Estimated by a model fitted to DFT

* hafnon, HfSiO4, mobile interstitial I, q = +3: ML-r2SCAN migration barrier 1.35 eV
* ZrSiO4 (I41/amd), S_i, q = 0, zircon-type: ML-HSE06 long-range migration barrier 0.55 eV
* monoclinic ZrO2, +4 state of the Ta interstitial: estimated r2SCAN diffusion barrier 2.36 eV
* MgO, Ge_i in charge state +4, rock-salt: ML-estimated HSE06 kinetic barrier to long-range diffusion 2.39 eV
* Si3N4, interstitial Sb, q = +1, β-phase: surrogate HSE06 migration barrier 0.1 eV
* zinc-blende AlAs, +3 state of the P_As–V_As complex: ML-estimated HSE06 hopping barrier for long-range diffusion 2.28 eV
* HfZrO4 (Pc), diffusing Cu interstitials, q = +2, ordered ferroelectric: estimated HSE06 migration enthalpy 1.75 eV
* TiC (Fm-3m), Zn_C-V_C pair, rock-salt: ML-estimated r2SCAN migration enthalpy 4.5 eV
* TiO2 (I41/amd), As(i) with charge +3, anatase: ML-predicted r2SCAN energy barrier for diffusion (excluding formation) 1.45 eV
* Si (Fd-3m), vacancy-mediated Ga diffusion, diamond-cubic, on Si's site, paired with a vacancy of Si, charge +1: estimated r2SCAN migration energy 1.44 eV
* Ga2O3 (C2/m), O-site C with an adjacent O vacancy in the -2 charge state, β-phase: surrogate r2SCAN energy barrier for diffusion (excluding formation) 3.57 eV
* BAs (F-43m), +1 state of the Au interstitial, zinc-blende: ML-predicted HSE06 hopping barrier for long-range diffusion 1.19 eV
* orthorhombic YF3, interstitially diffusing Sb, q = +5: ML-predicted r2SCAN diffusion barrier 2.36 eV
* Sc2O3 (Ia-3), F_O–V_O complex with charge +1, bixbyite: ML-estimated r2SCAN diffusion barrier 2.21 eV
* BeO (P63mc), 0 state of mobile interstitial Cr, wurtzite: estimated HSE06 migration barrier 1.22 eV
* 4H-SiC, +3 state of interstitial N: estimated r2SCAN rate-limiting migration barrier 1.6 eV
* Cu2O, diffusing Pd interstitials with charge +1, cuprite: ML-r2SCAN migration barrier 0.57 eV
* zinc-blende ZnSe, substitutional Ge on the Zn sublattice diffusing with a Zn vacancy carrying total charge 0: ML-estimated HSE06 migration energy 1.83 eV
* InGaAs2 (P-4m2), interstitial Ag diffusion, ordered zinc-blende, charge +2: ML-estimated r2SCAN migration barrier 0.5 eV
* Rh (Fm-3m), vacancy-mediated S diffusion, fcc, on Rh's site, paired with a vacancy of Rh: estimated r2SCAN migration barrier 1.23 eV
* ZnTe (F-43m), vacancy-assisted Nb on Zn sites (with V_Zn) in the 0 charge state, zinc-blende: ML-predicted r2SCAN migration barrier 1.53 eV
* ZnO (P63mc), Ba migration by the vacancy mechanism, wurtzite, on Zn's site, paired with a vacancy of Zn, charge -2: ML-predicted r2SCAN rate-limiting migration barrier 1.57 eV
* CdTe (F-43m), diffusing Zr interstitials [+4], zinc-blende: surrogate r2SCAN diffusion barrier 1.55 eV
* rutile tin dioxide, interstitial vanadium diffusion, +5 charge state: estimated DFT (r2SCAN) migration barrier 0.74 eV